Properties predicted by machine learning for possibly hypothetical materials (not first-principles results)

Crystal; Symmetry; System; Theory; Defect formation energy E_form of a closely spaced antisite pair [eV]
ZnSiNP; I212121; Zn and Si on each other's sites, charge: 0; ML-r²SCAN; 1.75
orthorhombic Ir1 Ni1 Rh1 Ta1; #47; interchange of one Ni atom and one Rh atom, charge: 0; ML-r²SCAN; 0.06
rhombohedral Ge8 Se9; #166; interchange of one Ge atom and one Se atom, charge: 0; ML-r2SCAN+rVV10; 1.28
tetragonal Ge1 Si5; #119; interchange of one Si atom and one Ge atom, charge: 0; ML-r²SCAN; 0.01
monoclinic Au3 Ga4 Sn1 Zr2; #3; interchange of one Ga atom and one Sn atom, charge: 0; ML-r²SCAN; -0.13
trigonal Ag7 As8 Au4 Ba6 Sn1; #156; interchange of one Ba atom and one Au atom, charge: 0; ML-r²SCAN; 2.54
hexagonal La3 Se7 Zn1 Zr1; #173; interchange of one Zn atom and one Se atom, charge: 0; ML-r²SCAN; 3.24
orthorhombic Mn1 Si2 Ti1; #71; interchange of one Mn atom and one Si atom, charge: 0; ML-r²SCAN; 2.21
trigonal Ir1 Mn1 O6 Sr1; #149; interchange of one Ir atom and one Mn atom, charge: 0; ML-r2SCAN+U; 0.37
monoclinic Ga2 N4 W1; #4; interchange of one W atom and one Ga atom, charge: 0; ML-r²SCAN; 3.17
tetragonal Cu1 In4 Ti5; #123; interchange of one In atom and one Ti atom, charge: 0; ML-r²SCAN; 1.19
β-zinc molybdate; -; interchange of one Mo atom and one Zn atom, charge: 0; ML-r²SCAN; 3.26
orthorhombic Hf2 Ru3 Si2; #55; interchange of one Ru atom and one Si atom, charge: 0; ML-r²SCAN; 2.43
tetragonal Mg1 Ni5 Sc4; #123; interchange of one Sc atom and one Ni atom, charge: 0; ML-r²SCAN; 2.06
tetragonal O7 Os2 Sr3; #139; interchange of one Os atom and one Sr atom, charge: 0; ML-r²SCAN; 5.84
orthorhombic Bi1 Ca1 In1 Sn1; #47; interchange of one Sn atom and one In atom, charge: 0; ML-r2SCAN+rVV10; 0.11